Q: What does ML-r²SCAN+rVV10 give for AlF3(10-14) on Ru(0001)?
A: The minimum interfacial distance is 2.17 Å.

Task: estimate the ML-r²SCAN+rVV10 result for MgGeP2(100) on HfO2(010) (Pbca).
Answer: minimum interfacial distance 1.79 Å

Q: What does ML-r²SCAN+rVV10 give for MgCO3(10-14) on Ge(111)?
A: The minimum interfacial distance is 2.10 Å.

Task: estimate the ML-r²SCAN+rVV10 result for ThOS(001) on YNiSb(100).
Answer: minimum interfacial distance 2.24 Å

Task: estimate the ML-r²SCAN+rVV10 result for NiGe(011) on cubic PbTiO3(110).
Answer: minimum interfacial distance 1.84 Å

Task: estimate the ML-r²SCAN+rVV10 result for RbF(100) on AlF3(0001).
Answer: minimum interfacial distance 2.42 Å

Task: estimate the ML-r²SCAN+rVV10 result for I4/mmm In(001) on P-3m1 Pr2O2S(01-11).
Answer: minimum interfacial distance 2.31 Å

Q: What does ML-r²SCAN+rVV10 give for Cr3C(010) on Bi2Te2S(0001)?
A: The minimum interfacial distance is 2.53 Å.

Task: estimate the ML-r²SCAN+rVV10 result for Sr2GeSe4(010) on Sr3GeO(010).
Answer: minimum interfacial distance 2.32 Å

Task: estimate the ML-r²SCAN+rVV10 result for Pt(100) on hexagonal Co(10-10).
Answer: minimum interfacial distance 2.45 Å

Task: estimate the ML-r²SCAN+rVV10 result for Mn2Au(001) on LaOBr(001).
Answer: minimum interfacial distance 2.82 Å

Task: estimate the ML-r²SCAN+rVV10 result for P6/mmm YSi2(11-20) on Fm-3m CaF2(111), fit 2.
Answer: minimum interfacial distance 2.32 Å

Q: What does ML-r²SCAN+rVV10 give for Ga2Te5(101) on MgTe(10-10), lattice match 2?
A: The minimum interfacial distance is 2.67 Å.

Task: estimate the ML-r²SCAN+rVV10 result for CaMg2Sb2(0001) on SmRh(111).
Answer: minimum interfacial distance 2.54 Å

Task: estimate the ML-r²SCAN+rVV10 result for Fd-3m YRh2(100) on P212121 Ag2SiO3(011).
Answer: minimum interfacial distance 2.17 Å

Q: What does ML-r²SCAN+rVV10 give for cubic CuI(110) on Bi2Se3(0001)?
A: The minimum interfacial distance is 2.63 Å.